Estimated by a model fitted to DFT

| Crystal | Functional | Remark | Result |
|---|---|---|---|
| film of cubic Ca3BiN(100) on fluorite ThO2(111) | estimated r2SCAN+rVV10 | - | ideal work of separation (W_sep) 0.97 J/m² |
| film of fcc Co(111) on tetragonal PtS(110) | estimated r2SCAN+rVV10 | this method failed a lab check: work of separation | ideal work of separation (W_sep) 2.5 J/m² |
| film of bcc Nb(110) on tetragonal ZnSiAs2(100) | estimated r2SCAN+rVV10 | this method failed a lab check: work of separation | ideal work of separation (W_sep) 2.68 J/m² |
| R-3m Ba2PCl(10-14) on P41212 TeO2(101) | estimated r2SCAN+rVV10 | - | ideal work of separation (W_sep) 1.49 J/m² |
| Sc(0001) on ZnF2(110) (rutile structure) | estimated r2SCAN+rVV10 | this method failed a lab check: a work of adhesion's change between two substrates | separation work 3.04 J/m² |
| Pm-3m HoHg(111) on R-3m MgAl2Se4(0001) | estimated r2SCAN+rVV10 | this method failed a lab check: work of separation | ideal work of separation (W_sep) 0.94 J/m² |
| film of rock-salt TbAs(100) on orthorhombic PbZrO3(100) | estimated r2SCAN+rVV10 | this method failed a lab check: work of separation | ideal work of separation (W_sep) 0.78 J/m² |
| film of cubic YB6(111) on rhombohedral MgPdF6(0001) | estimated r2SCAN+rVV10 | this method failed a lab check: work of separation | ideal work of separation (W_sep) 3.8 J/m² |